Neural-network predictions for real and hypothetical materials (not simulated directly)

(100)-oriented Ti2VO4 surface (C222_1, no. 20) / ML-DFT-r2SCAN / direction-averaged surface stress (tensile positive): 0.48 N/m
Rb3Po2Au3I6Br2 (P-6m2, no. 187) / ML-r²SCAN+rVV10 / hole DOS effective mass: 1.52 m_0
Co9CuGe6 (Fm-3m, no. 225) / ML-DFT-r2SCAN / magnetization: 0.081 T
TiAlSb (P4/nmm, no. 129) / ML-DFT-r2SCAN / CIE 1976 lightness: 74.9
C10H18AcI2N2O4 (P2_1/c, no. 14) / ML-r²SCAN+rVV10 / Young modulus: 19.0 GPa
Zr2AtI5 (Amm2, no. 38) / ML-r²SCAN shifted to the HSE06 gap + spin-orbit coupling / lowest photon energy with direct absorption coefficient α_dir ≥ 1 μm⁻¹: 0.61 eV
YAlGaSnNO9 (Cmce) / ML-r²SCAN+rVV10 / maximum ωLO(Γ): 1284 cm^-1
Li2MgSi (I4_1/a, no. 88) / ML-DFT-r2SCAN / CIE 1976 lightness: 79.3